Estimates for ideal, clean interfaces

ML-predicted r2SCAN+rVV10 run on P6/mmm HfB2(10-11) on Pnma MgB4(100) (remark: this method failed a lab check: work of separation) finished: separation work = 2.3 J/m2
ML-predicted r2SCAN+rVV10 run on HfSi (210) (Pnma)/Fe2B (001) (I4/mcm) interface finished: separation work = 4 J/m2
ML-predicted r2SCAN+rVV10 run on HfW2 (100) (Fd-3m)/MgSe (100) (Fm-3m) interface (remark: this method failed a lab check: work of separation) finished: separation work = 2.5 J/m2
ML-predicted r2SCAN+rVV10 run on Ni3B (010) (Pnma)/LiI (100) (Fm-3m) interface (remark: this method failed a lab check: work of separation) finished: separation work = 1.3 J/m2